Ti₂Pt₄Ga₃ (C2/m) by ML-r²SCAN → plasma frequency 2.85 eV
GeO₂-ZrO₂ glass (41 mol% ZrO₂, balance GeO₂) by ML-r2SCAN+rVV10 (remark: a learned potential made the glass) → mass density ρm 4.61 g/cc
amorphous SiO₂/HfO₂ with a mixed-oxide dipole layer (75% Nd, 25% Bi) by ML-r²SCAN (remark: a learned potential made the glass; this method failed a lab check; the HfO2 is largely crystalline) → threshold voltage shift -0.657 V
Sc9Zn5CuRu6Rh3 (P3) by ML-r²SCAN → plasma frequency 2.90 eV